Q: What does ML-HSE give for AgNbO3 in R3c?
A: The static permittivity is 51.

Q: What does ML-r²SCAN and r²SCAN+rVV10 give for Rb3ZnSe4 in Cmmm?
A: The static permittivity is 7.

Q: What does ML-PBE0 give for C4H4O2 in P-1?
A: The static permittivity is 3.7.

Q: What does ML-r²SCAN give for KClO3 in R3m?
A: The static permittivity is 5.4.

Q: What does ML-HSE give for YGaN2 in P3121?
A: The static permittivity is 20.

Q: What does ML-r²SCANh give for LaMgInNiO6 in Ibca?
A: The static permittivity is 17.

Q: What does ML-r²SCANh give for PaFeBi in F-43m?
A: The static permittivity is 40.

Task: estimate the ML-r²SCAN and r²SCAN+rVV10 result for Zn4Si4Se9S3 in P-1.
Answer: static permittivity 8

Task: estimate the ML-r²SCAN and r²SCAN+rVV10 result for RbLiCdTe2 in I-4m2.
Answer: static permittivity 10

Q: What does ML-r²SCAN+U and HSE06 give for W4MoO12 in Pm?
A: The static permittivity is 24.

Task: estimate the ML-r²SCANh result for Mg10TcAs2O17 in P-1.
Answer: static permittivity 11

Task: estimate the ML-r²SCAN and r²SCAN+rVV10 result for AcO(AsO3) in Pcca.
Answer: static permittivity 11

Q: What does ML-r²SCAN give for SrCaZnN2 in I4mm?
A: The static permittivity is 17.

Task: estimate the ML-r²SCAN+D4 result for CsSmP4O12 in R-3m.
Answer: static permittivity 6.3

Q: What does ML-r²SCAN and PBEsol+U give for MnThSe3 in Cmcm?
A: The static permittivity is 28.

Task: estimate the ML-r²SCAN result for Ba4SiP4 in P42/nmc.
Answer: static permittivity 19

Q: What does ML-HSE give for Bi2Ge3O9 in P63/m?
A: The static permittivity is 11.

Q: What does ML-r²SCAN+rVV10 give for SbAgTe2 in Pnma?
A: The static permittivity is 43.

Task: estimate the ML-r²SCAN result for GeI2 in R-3m.
Answer: static permittivity 39

Task: estimate the ML-r²SCAN result for Gd3Hf2Te3NO13 in P-1.
Answer: static permittivity 17

Task: estimate the ML-r²SCAN and HSE06 result for HfTh2TiO8 in P-3.
Answer: static permittivity 37

Task: estimate the ML-PBE0 result for Sr2Ti2O5Cl2 in P21/c.
Answer: static permittivity 28

Task: estimate the ML-r²SCAN result for Ge2WO5 in Pbcn.
Answer: static permittivity 22

Task: estimate the ML-HSE result for C26H40O2 in P-1.
Answer: static permittivity 3.6